Estimates, from a fitted model

Columns: ML-estimated fundamental gap [eV]; ML-estimated bulk modulus B [GPa]; ML-estimated melting point T_m [K]; ML-estimated volume per atom V₀ [Å³ per atom]; ML-estimated Debye temperature θ_D [K]
CrGe6K3N6, 1.57 62 1141 17.1 357
trigonal GeOSe (P-3m1, no. 164), 2.87 24.0 960 22 228
OS, 3.51 9.1 289 19.5 205
C2/m SrTl4Te8, 0.57 25.9 778 34 129
Fe2RbS12Sb3Sr2, 1.27 29.3 1018 25 217
orthorhombic EuHgO4Sn (Ama2, no. 40), 2.51 104 1446 15.0 278
hexagonal CsSm0.98La0.02S2 (P63/mmc, no. 194), 3.51 43.7 1834 30 238
N2O10PbY2, 3.35 88 1091 12.4 334